Output of a DFT surrogate for possibly hypothetical materials (not simulated directly)

Compound  Space group  Theory  Remark  Result
orthorhombic ZnCaSr2O4  Pnma, orthorhombic  ML-r²SCAN  -  static dielectric constant 13.7
rhombohedral MgCaRbCl5  R-3c, rhombohedral  ML-r²SCAN+U+rVV10  -  m_h* 5.2 mₑ
orthorhombic VNb2O4  Pnnm, orthorhombic  ML-r²SCAN+U  -  estimated VBM–CBM gap 0.78 eV
amorphous Zr0.44Si0.24Ta0.18Mg0.14O1.95  -  ML-r²SCAN+rVV10  a learned potential made the glass  dens. 5.04 g/cm³